{"formula": "In0.9375Ga0.0625P/GaAs on InP(001)", "xc": "ML-HSE06 + spin-orbit coupling", "remark": "this method failed a lab check", "valence-band edge of In0.9375Ga0.0625P above that of GaAs [eV]": -0.58}
{"formula": "GaSb0.75As0.25/Hg0.625Zn0.0625Cd0.3125Se heterostructure on a (001) InAs substrate", "xc": "ML-HSE06 + spin-orbit coupling", "remark": "this method failed a lab check", "valence-band edge of GaAs0.25Sb0.75 above that of Hg0.625Zn0.0625Cd0.3125Se [eV]": 0.78}